Y2RuO6 [P2/c]
functional: ML-r²SCAN
energy difference between the first and second conduction bands: 0.0 eV

ErW2Ge [Pnma]
functional: ML-r²SCAN
ε_2 at 633 nm: 22

Sr2PtAuIn4 [Amm2]
functional: ML-r²SCAN
Im ε_inter at ħω = 1.5 eV: 20

Pt5AuCa6 [Cmmm]
functional: ML-r²SCAN
formation energy E_f calculated with spin–orbit coupling (SOC): -0.9 eV per atom

Sr4La10ZnFe2As4 [C2]
functional: ML-r²SCAN
product of resistivity and mean free path: 69 ×10⁻¹⁶ Ω m²

LaHf4In2Bi8Sb2 [Pm]
functional: ML-r2SCAN+rVV10
magnetic moment per atom: 0.00 μ_B/atom

Y3Mg18Zr3Sc2 [P4/mmm]
functional: ML-r²SCAN
formation energy E_f calculated with spin–orbit coupling (SOC): 0.0 eV per atom

Sr2In2GeO7 [P21]
functional: ML-r²SCAN
polaronic electron mass: 0.6 m₀